Estimated by a model fitted to DFT

## monoclinic ZrO2, vacancy-mediated Cl diffusion on the O sublattice, 1- charge state
estimated r2SCAN results
migration barrier: 2.83 eV

## rock-salt MgO, diffusion of interstitial Na, 1+ charge state
ML-HSE06 results
migration barrier: 1.15 eV

## 4H-SiC, vacancy-mediated As diffusion on the Si sublattice, neutral charge state
ML-predicted HSE06 results
migration barrier: 5.15 eV

## tetragonal SnO, diffusion of interstitial Sr, 2+ charge state
estimated r2SCAN results
migration barrier: 0.73 eV

## zircon-type HfSiO4, diffusion of interstitial Ge, 2+ charge state
ML-predicted r2SCAN results
migration barrier: 0.64 eV

## fcc Pt, vacancy-mediated Re diffusion on the Pt sublattice
ML-predicted r2SCAN results
migration barrier: 1.69 eV

## orthorhombic Si2N2O, diffusion of interstitial Sn, neutral charge state
ML-predicted HSE06 results
migration barrier: 0.87 eV

## wurtzite ZnO, diffusion of interstitial Mn, 3+ charge state
estimated HSE06 results
migration barrier: 1.02 eV

## zinc-blende GaP, diffusion of interstitial Br, 1+ charge state
ML-HSE06 results
migration barrier: 1.41 eV

## Ge (space group Fd-3m), Mo migration by the interstitial mechanism, diamond-cubic, charge +2
ML-HSE06 results
migration barrier: 1.16 eV

## AlAs (space group F-43m), W migration by the interstitial mechanism, zinc-blende, charge 0
ML-predicted r2SCAN results
migration barrier: 1.62 eV

## Mo (space group Im-3m), Nb migration by the vacancy mechanism, bcc, on Mo's site, paired with a vacancy of Mo
surrogate r2SCAN results
migration barrier: 1.51 eV

## θ-Al2O3, vacancy-mediated P diffusion on the O sublattice, 1+ charge state
ML-estimated r2SCAN results
migration barrier: 2.74 eV

## SrTiO3 (space group I4/mcm), F migration by the interstitial mechanism, tetragonal, charge +1
surrogate r2SCAN results
migration barrier: 1.68 eV

## rutile GeO2, diffusion of interstitial Ga, 1+ charge state
surrogate r2SCAN results
migration barrier: 0.51 eV

## orthorhombic YF3, diffusion of interstitial Pd, neutral charge state
estimated HSE06 results
migration barrier: 0.78 eV

## zinc-blende ZnS, diffusion of interstitial Sb, 3+ charge state
ML-r2SCAN results
migration barrier: 1.31 eV

## zinc-blende InP, diffusion of interstitial He, neutral charge state
surrogate r2SCAN results
migration barrier: 0.82 eV

## fluorite-type CoSi2, vacancy-mediated W diffusion on the Si sublattice
ML-predicted r2SCAN results
migration barrier: 2.25 eV

## WSe2 (space group P63/mmc), Br migration by the interstitial mechanism, bulk 2H, charge +1
estimated HSE06 results
migration barrier: 0.98 eV

## cuprite Cu2O, diffusion of interstitial C, 2- charge state
ML-HSE06 results
migration barrier: 1.47 eV

## rock-salt TiN, vacancy-mediated Ba diffusion on the Ti sublattice
ML-estimated r2SCAN results
migration barrier: 4.08 eV

## zinc-blende CdTe, vacancy-mediated Sr diffusion on the Cd sublattice, 2- charge state
ML-r2SCAN results
migration barrier: 1.55 eV

## GaSb (space group F-43m), Pd migration by the interstitial mechanism, zinc-blende, charge +1
ML-estimated r2SCAN results
migration barrier: 0.25 eV